Predictions of a model fitted to DFT (not first-principles results)

- In0.0625Al0.6875Ga0.25Sb/In0.3125Al0.6875As0.5625Sb0.4375 on In0.375Al0.625As(001): ML-HSE06+SOC (remark: this method failed a lab check) valence band offset E$_v$(In$_{0.0625}$Al$_{0.6875}$Ga$_{0.25}$Sb) − E$_v$(In$_{0.3125}$Al$_{0.6875}$As$_{0.5625}$Sb$_{0.4375}$) 0.47 eV
- In0.125Ga0.875As/In0.625Ga0.375P on GaAs(001): ML-HSE06+SOC (remark: this method failed a lab check) valence band offset E$_v$(In$_{0.125}$Ga$_{0.875}$As) − E$_v$(In$_{0.625}$Ga$_{0.375}$P) 0.47 eV
- Ge/SiGe (Ge fraction 0.28125) heterojunction, coherently strained to (001)-oriented InP: ML-HSE06+SOC (remark: this method failed a lab check) valence band offset E$_v$(Ge) − E$_v$(Si$_{0.71875}$Ge$_{0.28125}$) 0.39 eV
- GaSb/Al$_{0.6875}$Ga$_{0.3125}$As$_{0.4375}$Sb$_{0.5625}$ heterojunction, coherently strained to (001)-oriented In$_{0.3125}$Ga$_{0.6875}$As$_{0.625}$Sb$_{0.375}$: ML-HSE06+SOC (remark: this method failed a lab check) valence band offset E$_v$(GaSb) − E$_v$(Al$_{0.6875}$Ga$_{0.3125}$As$_{0.4375}$Sb$_{0.5625}$) 0.67 eV
- MgZnO (Mg fraction 0.1875)/In$_{0.0625}$Al$_{0.875}$Ga$_{0.0625}$N heterojunction, coherently strained to (0001)-oriented ZnO: ML-HSE06+SOC (remark: this method failed a lab check) valence band offset E$_v$(Mg$_{0.1875}$Zn$_{0.8125}$O) − E$_v$(In$_{0.0625}$Al$_{0.875}$Ga$_{0.0625}$N) 0.32 eV
- InGaAs (In fraction 0.5)/HgZnSe (Hg fraction 0.5) heterojunction, coherently strained to (001)-oriented InP: ML-HSE06+SOC (remark: this method failed a lab check) valence band offset E$_v$(In$_{0.5}$Ga$_{0.5}$As) − E$_v$(Hg$_{0.5}$Zn$_{0.5}$Se) 0.44 eV
- HgCdS (Hg fraction 0.6875)/In$_{0.9375}$Al$_{0.0625}$As$_{0.1875}$P$_{0.8125}$ heterojunction, coherently strained to (001)-oriented InP: ML-HSE06+SOC (remark: this method failed a lab check) valence band offset E$_v$(Hg$_{0.6875}$Cd$_{0.3125}$S) − E$_v$(In$_{0.9375}$Al$_{0.0625}$As$_{0.1875}$P$_{0.8125}$) -0.34 eV
- AlGaSb (Al fraction 0.375)/GaSb heterojunction, coherently strained to (001)-oriented InP: ML-HSE06+SOC (remark: this method failed a lab check) valence band offset E$_v$(Al$_{0.375}$Ga$_{0.625}$Sb) − E$_v$(GaSb) -0.16 eV
- InAs/ZnCdS (Zn fraction 0.25) heterojunction, coherently strained to (110)-oriented GaAs: ML-HSE06+SOC (remark: this method failed a lab check) valence band offset E$_v$(InAs) − E$_v$(Zn$_{0.25}$Cd$_{0.75}$S) 1.74 eV
- MgS/InGaAs (In fraction 0.25) heterojunction, coherently strained to (110)-oriented InP: ML-HSE06+SOC (remark: this method failed a lab check) valence band offset E$_v$(MgS) − E$_v$(In$_{0.25}$Ga$_{0.75}$As) -2.26 eV
- ZnMgTe (Zn fraction 0.8125)/AlGaSb (Al fraction 0.3125) heterojunction, coherently strained to (001)-oriented InAs: ML-HSE06+SOC (remark: this method failed a lab check) valence band offset E$_v$(Zn$_{0.8125}$Mg$_{0.1875}$Te) − E$_v$(Al$_{0.3125}$Ga$_{0.6875}$Sb) -0.77 eV
- MgSeTe (Te fraction 0.875)/ZnTe heterojunction, coherently strained to (001)-oriented CdTe: ML-HSE06+SOC (remark: this method failed a lab check) valence band offset E$_v$(MgSe$_{0.125}$Te$_{0.875}$) − E$_v$(ZnTe) -0.90 eV